# A fitted model's guesses for known or invented materials

We ran an ML model of a dielectric-dependent hybrid with spin–orbit coupling on the LaYO3/LaScO3 interface, strained to LaYO3 (001) (remark: this method failed a lab check) and found that its electron barrier from the first layer into the second is -0.8 eV.
When vacancy-mediated Y self-diffusion in cubic LiY6S8 (Fm-3m) (path: the easiest) is calculated with ML-r²SCAN on a learned potential's paths, the migration barrier is 2.1 eV.
When the (100) surface of Ta3N5 (C2/c) (from the bulk band edges) is calculated with ML-HSE06, the ionization energy is 6.2 eV.
When the In2AsP(110)–ZrNi3 interface is calculated with ML-r2SCAN, the interface energy is 0.6 J/m².
When tetragonal FePt(101) on an orthorhombic SiS2(110) substrate, fit 2 is calculated with ML-r²SCAN+rVV10 with HSE06 band edges (remark: this method failed a lab check), the electron barrier is 1.1 eV.
When a-CaO on a 4H-SiC substrate is calculated with ML-r²SCAN with hybrid band edges (remark: a learned potential made the glass; this method failed a lab check), the electron barrier is -0.6 eV.
We ran ML-r²SCAN+rVV10 on Ni(111) deposited on B-ended TaB2(0001) (aluminium diboride structure) (remark: this method failed a lab check) and found that its work of separation is 4.2 J/m².
We ran ML-r2SCAN on a neutral O vacancy in Sc7Ga(SbO4)8 (C2/m) (O-rich) and found that its formation energy is 3.3 eV.
When TiSiAs2 (R-3c) is calculated with ML-r2SCAN, the shear modulus is 50 GPa.
When the (0001) surface plane of hexagonal SrMg3B2Mo8C7 (P-6m2) is calculated with ML-RPBE, the adsorption energy of CO by RPBE is -0.8 eV.
When glassy Si0.62Ca0.3Ge0.08O1.7 is calculated with ML-r²SCAN+rVV10 (remark: a learned potential made the glass), the formation energy is -3.0 eV/atom.
When tetragonal ScRuSe (P4/mmm) is calculated with ML-r2SCAN, the formation energy is -0.9 eV per atom.
We ran ML-r²SCAN with HSE06 band edges on the c-BN(110)–Rh3Se8 interface (remark: this method failed a lab check) and found that its electron barrier is 3.1 eV.
We ran ML-r²SCAN+rVV10 on monoclinic GeP4 (C2/m) and found that its bulk modulus is 36 GPa.
When monoclinic BaPd2S3 (P2_1/m) is calculated with ML-HSE06, on the structure from r²SCAN+rVV10, the electronic permittivity in HSE06 is 7.8.
When Ni3(BO3)2 (Pnnm) is calculated with ML-r²SCAN+U and HSE06, the electronic permittivity is 3.6.
We ran ML-r2SCAN on rhombohedral YPd4CuGa2 (R-3m) and found that its estimated band gap is 0.0 eV.
We ran ML-r²SCAN with HSE06 band edges on Mg-site Cr in rhombohedral MgCO3 (magnesium carbonate) (R-3c) (remark: further charges may be stable) and found that its transition level above valence band (0/-1) is 6.4 eV.
When amorphous Si63N26O11 at 2.454 g/cm³ is calculated with ML-r²SCAN+rVV10 (remark: a learned potential made the glass), the Young's modulus is 138 GPa.
We ran ML-r2SCAN on amorphous SiO2/HfO2 with a mixed-oxide dipole layer (50% La, 50% Yb, 10.9×10¹⁴ cations/cm²) (remark: a learned potential made the glass; this method failed a lab check; the HfO2 is largely crystalline) and found that its threshold shift is -0.47 V.
When orthorhombic Ta4NbB6 (Cmmm) is calculated with ML-r2SCAN, the estimated band gap is 0.0 eV.
When hexagonal Ca2W3O8 (P6_3mc) is calculated with ML-r2SCAN, the static dielectric constant is 12.
We ran ML-r2SCAN on Y5HfGa6Ag2Ir6 (F222) and found that its shear modulus is 43 GPa.
We ran an ML model of a dielectric-dependent hybrid with spin–orbit coupling on the La0.5Bi0.5Al0.75Sc0.25O3/KTa0.75Nb0.25O3 interface, strained to Na0.5Ag0.5NbO3 (001) (remark: this method failed a lab check) and found that its hole barrier from the first layer into the second is 0.6 eV.
We ran an ML model of a dielectric-dependent hybrid with spin–orbit coupling on AgTaO3/LaGa0.5Sc0.5O3 on PbTiO3(001) (remark: this method failed a lab check) and found that its electron barrier from the first layer into the second is 2.7 eV.
We ran ML-r²SCAN+rVV10 on triclinic Ba5La2UBe4As10 (P-1) (absolute temperature 300 K) and found that its isotopically pure lattice thermal conductivity is 2.5 W/(m K).
We ran ML-r2SCAN on Gd2Zr7CrMo2O23 (R-3m) (at 300 K) and found that its isotopically pure lattice thermal conductivity is 2.7 W/(m K).
When the (102) surface plane of tetragonal Cd2PAt (I-42d) (from the bulk band edges) is calculated with ML-HSE06, the ionization energy is 5.7 eV.
When triclinic GaO (gallium(II) oxide) (P1) is calculated with ML-r²SCAN+U, the formation energy is -1.8 eV per atom.
We ran ML-r²SCAN+rVV10 with HSE06 band edges on monolayer MoSSe (Se side down) on Ta2Se (remark: this method failed a lab check) and found that its electron barrier is 0.4 eV.
When glassy In0.28Ge0.33Se0.39 is calculated with ML-r²SCAN with HSE06's shift (remark: a learned potential made the glass; this method failed a lab check), the estimated Tauc gap is 0.4 eV.
We ran ML-HSE06 on the (011) surface plane of orthorhombic ScCuNi2AgF10 (Imma) (from the bulk band edges) and found that its ionization energy is 7.8 eV.